Output of a DFT surrogate for known or invented materials (not calculations):

With ML-DFT-r2SCAN, we obtain for LiAcNpO5 in No. 15 a distance to the next valence band of its spin of 0.374 eV.

Calculations on SmCaGa in No. 194 with ML-DFT-r2SCAN yield an interband ε2 (5 eV) of 5.90.

Calculations on CaLaCrTiO6 in P21 with ML-r2SCAN+U yield a log moment slope with log volume of 0.21.

Calculations on ZrMo3Ni8 in P3m1 with ML-DFT-r2SCAN yield a resistivity times mean free path of 17.0 ×10⁻¹⁶ Ω m².

With ML-r2SCAN shifted to the HSE06 gap, we obtain for RaCa(CO3)2 in C2/c a birefringence at long wavelengths of 0.136.

Calculations on Y2Fe2S5 in No. 36 with ML-r2SCAN shifted to the HSE06 gap yield a birefringence at 589 nm of 0.52.

With ML-r2SCAN+U, we obtain for CoVO3 in No. 4 an electron mass (along c) of 8.8 m_e.

Calculations on Mg10Al5Zn6Cu3 in Cmmm with ML-r2SCAN+rVV10 yield a states at Fermi level of 0.296 per eV per atom.